None of the values below was calculated or measured; each is a machine-learned estimate of what the named method would yield. Some random noise has been added.

We report the ML-r2SCAN+rVV10 relaxed work of adhesion for the interface between Sr(111) and N-ended ε-Fe2N-type Ta2N(-12-11) containing Al at a dose of 8.8e14 cm^-2 (remark: this method has passed no lab check, and failed one on pairs that react) as 2.0 J/m².
Estimated work of adhesion (energy per area to part the interface into relaxed surfaces, leaving the impurity where the energy is lower) for rock salt-type VN(001) coated with Al(001), with 11.9 N atoms per square nanometre at the boundary (remark: not checked against measurements) (ML-r2SCAN): 0.23 J/m2.
Using ML-r2SCAN+rVV10, we find that the relaxed separation work (lower of the values for leaving the impurity on the film or on the substrate) for a layer of CuAu(101) on a substrate of Ru-ended RuSi(111) (caesium chloride structure) with 1.2e15 F atoms per square centimetre sandwiched between them (remark: this method has passed no lab check, and failed one on pairs that react) is 0.9 J/m².
ML-r2SCAN work of adhesion (energy per area to part the interface into relaxed surfaces, leaving the impurity where the energy is lower) for Ag(111)/HfO2(001) (baddeleyite structure) with 1/2 ML of F between film and substrate (remark: not checked against measurements): 1.28 J/m2.
The value we adopt for the ML-r2SCAN+rVV10 work of separation after relaxation of the Au(111)-on-pseudobrookite-type Ta3N5(011) interface carrying F at an areal density of 12.5 nm^-2 (remark: this method failed its lab check) is 0.7 J/m².
The separation energy per unit area (after relaxation, impurity kept on the side that minimizes the energy) that ML-r2SCAN assigns to a film of Sb(0001) on B-ended aluminium diboride-type ScB2(11-21) with 11.5 F atoms per square nanometre at the interface (remark: not checked against measurements) is 0.00 J/m2.
If you need the work of separation for the Ag(001)/rutile-type IrO2(101) boundary decorated with 4.1 atoms of B per square nanometre (remark: this method has passed no lab check, and failed one on pairs that react), ML-r2SCAN+rVV10 gives 1.1 J/m².
Method: ML-r2SCAN+rVV10; property: relaxed separation energy per unit area; structure: VC(001) (rock salt structure) covered first with 14.3 Al atoms per square nanometre and then with Ag(001) (remark: this method has passed no lab check, and failed one on pairs that react); value: 2.3 J/m2.
